Estimates from a network trained on simulations for known or invented materials (not first-principles results)

With ML-r²SCAN, we obtain for Zn7Ag5 (#12) a product of resistivity and mean free path of 11.1 ×10⁻¹⁶ Ω m². With ML-r2SCAN+rVV10, we obtain for Cs2BaTlAsPdBr11 (#42) a density of states at the Fermi level of 0.152 per eV per atom.